{"compound": "Be1 Se2 Zn1", "space_group": "Imm2", "method": "ML-r2SCAN meta-GGA", "distance to the next valence band [eV]": 0.10}
{"compound": "B1 Fe4 Ge1", "space_group": "C2/c", "method": "ML-r2SCAN meta-GGA", "plasmonic quality −ε1/ε2 at 633 nm": 0.1}
{"compound": "CuRh2Ba3", "space_group": "P-3m1", "method": "ML-r2SCAN meta-GGA", "interband ε2 (1.25 eV)": 18}
{"compound": "In2 Ni1 Pt2 Sr8 W1", "space_group": "P4mm", "method": "ML-r2SCAN meta-GGA", "spin polarisation of current [%]": -7}
{"compound": "AgMgPb2Se4", "space_group": "I4", "method": "ML-r2SCAN meta-GGA", "mean interband ε2 from 800 to 2500 nm": 7}
{"compound": "ordered ScZr0.5Ti0.5N2", "space_group": "P2/m", "method": "ML-r2SCAN meta-GGA", "plasmonic quality −ε1/ε2 at 633 nm": 1.0}
{"compound": "Sr2Cu3Ga5", "space_group": "Ibam", "method": "ML-r2SCAN meta-GGA", "states at Fermi level [per eV per atom]": 0.39}
{"compound": "FeCu4Ru2Ga", "space_group": "P4/mmm", "method": "ML-r2SCAN meta-GGA", "spin polarisation of current [%]": 34}